However they are worded, all statements below give machine-learned estimates of the named method's results, not calculations or measurements. Some random noise has been added.

With estimated HSE06, the binding energy (drop in energy from two distant neutral defects to one neutral pair) for a complex of the Fe_Ge substitutional defect and the F interstitial at nearest-neighbour separation in SiGe, ordered as zinc blende (the real alloy is random) is 0.8 eV.
Based on estimated r2SCAN, the interfacial segregation energy (energy at the preferred interface site, taking the semiconductor interior as zero) for an interface between Nb3Ge (A15) and Si(111) containing an interstitial Fe atom (remark: an idealized interface) is estimated at -2.75 eV.
The estimated r2SCAN+rVV10 value of the impurity-modified work of separation for the interface between NiAl(110) and antifluorite-type Li2O(110) containing Cl at a coverage of 0.62 ML (remark: this method failed a lab check: a work of adhesion's change between two substrates) is 0.6 J/m2.
Turning to Ge containing one Ag atom in an interstitial position attached to a vacancy decorated with four Sn on adjacent substitutional sites, the estimated HSE06 neutral-interstitial binding energy amounts to 1.5 eV.
The pair stabilization energy (energy saved by combining two neutral defects into a neutral complex) that estimated HSE06 assigns to the nearest-neighbour pair of F occupying one Ge site and an extra Nb atom between lattice sites in SiGe (F-43m) is 2.1 eV.
We consider a complex of one vacancy and four Si on adjoining lattice sites in germanium with the Ti interstitial attached (remark: all defects neutral), for which the estimated HSE06 stepwise interstitial binding energy is 3.5 eV.
The best-site segregation energy obtained with estimated r2SCAN for the Fe_i defect located at the Si(001)/alpha-FeSi2 (tetragonal) boundary (remark: an idealized interface) is -3.3 eV.
The estimated HSE06 functional places the binding energy for Be substituting for Cu and a single Ta interstitial in adjacent positions in the cuprite Cu2O lattice (remark: all defects neutral) at -0.11 eV.
Here the total association energy (energy released when the vacancy and all dopants come together, all species neutral) for a monovacancy with two Te and two Bi substituted in its first shell in silicon is given by estimated HSE06 as 9.0 eV.
Property: defect binding energy (pair and separate parts all uncharged, positive means bound); system: an interstitial Au atom adjacent to substitutional Ag on the Si site in orthorhombic Si2N2O; estimated HSE06 value: 2.1 eV.
Note that the estimated r2SCAN+rVV10 interfacial work of separation (both surfaces relaxed, impurity retained by the one that binds it more strongly) for the interface between Cu(111) and molybdite-type MoO3(100) containing Cl at 0.60 monolayer coverage (remark: this method failed a lab check: a work of adhesion's change between two substrates) is about 0.4 J/m2.
For YF3(111) (β-YF3 structure) covered first with S at a dose of 1.2e15 cm^-2 and then with In(101) (remark: this method failed a lab check: a work of adhesion's change between two substrates), we find the estimated r2SCAN+rVV10 relaxed adhesion energy (work per area to split the interface, minimized over which surface keeps the impurity) to be about 0.5 J/m².
Within estimated HSE06, the binding energy for one Nb atom in an interstitial position and Sb substituting for Ge side by side in germanium (remark: all defects neutral) comes to about 0.3 eV.
Method: estimated r2SCAN; property: segregation energy (final minus initial energy as the dopant leaves the semiconductor interior for the best interface site); structure: a single F interstitial in the interfacial region of Mg/Si(110) (remark: an idealized interface); value: -3.4 eV.
For a system consisting of interstitial Ni and Cd substituting for Si on neighbouring sites in silicon, the estimated HSE06 pair binding strength (energy by which the neutral pair lies below its separate neutral constituents) is about 1.55 eV.
Checked the estimated r2SCAN+rVV10 work of separation for an overlayer of Pb(001) on TaN-ended ε-TaN-type TaN(11-21) with 7.6e14 atoms/cm² of O at the buried interface (remark: this method has passed no lab check, and failed one on pairs that react) and got about 0.7 J/m².
Based on estimated HSE06, the pair binding energy (energy of the isolated neutral defects minus that of the neutral pair) for the Mo_i defect adjacent to an extra Fe atom between lattice sites in silicon is estimated at about 0.9 eV.
